Machine-learning estimates for materials that may not exist (not simulated directly):

According to ML-r2SCAN, the (210) surface of YMg4Ga2 in P42/mnm has a γ_surf of 0.95 J/m².

At the ML-r2SCAN+U, with HSE06's ε∞ level, NdZnPO in R-3m shows a low-frequency dielectric constant of 16.7.

According to ML-r2SCAN+rVV10 with HSE06 band edges, the Nb2CS2/1L SnS contact (remark: this method failed a lab check) has an n-type Schottky barrier height of 1.90 eV.

At the ML-r2SCAN level, TlCu2La2 in Cmmm shows an intrinsic resistivity at 300 K of 56 μΩ·cm.